Values estimated by a neural network:

ML-r2SCAN+rVV10 gives a stack of two Ta4Co2VSe12 monolayers (remark: this method failed a lab check) a work of separation of 0.34 J/m².

ML-r2SCAN+rVV10 gives BL BiBr(OH)2 (SG #62) (remark: this method failed a lab check) a work of separation of 0.57 J/m².

ML-r2SCAN+rVV10 predicts that bilayer NbTe3 (remark: this method failed a lab check) has a work of separation of 0.41 J/m².

ML-r2SCAN+rVV10 predicts that a stack of two CuC2Br2O6F6 monolayers (remark: this method failed a lab check) has a work of separation of 0.20 J/m².

ML-r2SCAN+rVV10 predicts that a stack of two ReSeS monolayers (remark: this method failed a lab check) has a work of separation of 0.33 J/m².

ML-r2SCAN+rVV10 predicts that BL TaS2Br2 (SG #12) (remark: this method failed a lab check) has a work of separation of 0.22 J/m².

ML-r2SCAN+rVV10 predicts that a stack of two InTeI monolayers (remark: this method failed a lab check) has a work of separation of 0.20 J/m².

ML-r2SCAN+rVV10 gives a stack of two Ta2S monolayers (remark: this method failed a lab check) a work of separation of 0.62 J/m².

ML-r2SCAN+rVV10 gives a stack of two GeC4N2H8O4 monolayers (remark: this method failed a lab check) a work of separation of 0.36 J/m².

ML-r2SCAN+rVV10 predicts that bilayer Bi2TeS2 (remark: this method failed a lab check) has a work of separation of 0.28 J/m².

ML-r2SCAN+rVV10 predicts that bilayer VAgGa2S6 (remark: this method failed a lab check) has a work of separation of 0.28 J/m².

ML-r2SCAN+rVV10 predicts that bilayer Na2SrS2O6(H2O)2 (remark: this method failed a lab check) has a work of separation of 0.50 J/m².